Read every value below as a machine-learned estimate of what the stated method would give, not as a calculation or measurement. Some random noise has been added.

Entry for interstitial Cr at the interface of Ge(110) with an overlayer of ZrGe2 (C49) (remark: an idealized interface): ML-estimated r2SCAN segregation energy (final minus initial energy as the dopant leaves the semiconductor interior for the best interface site) = about -2.19 eV.
ML-estimated r2SCAN dopant segregation energy for the Cu/Si(111) interface with substitutional Be on the Si site (remark: an idealized interface): -1.90 eV.
The ML-estimated r2SCAN number for the bulk-to-interface segregation energy of a single Te atom replacing Ge at the Ge(001) face beneath a layer of MgGa2 (relaxed from COD 1523559) (remark: an idealized interface) is -1.9 eV.
When As on a host lattice site at the junction of Ru (hcp) and Si(111) (remark: an idealized interface) is treated with ML-estimated r2SCAN, the segregation energy (final minus initial energy as the dopant leaves the semiconductor interior for the best interface site) is -0.5 eV.
Estimated energy of segregation (dopant at the optimal interface site minus dopant in the semiconductor) for Hf at an interstitial site at the boundary between Ge(111) and a film of Rh2Ge (remark: an idealized interface) (ML-estimated r2SCAN): -4.0 eV.
Estimated interface segregation energy for one Li atom in an interstitial position at the Ge(111) face beneath a layer of Gd5Si3 (remark: an idealized interface) (ML-estimated r2SCAN): about -0.6 eV.
Note on interstitial W at the interface between TiGe2 (C54) and SiGe(001) (remark: an idealized interface): segregation energy per dopant atom with ML-estimated r2SCAN is -1.96 eV.
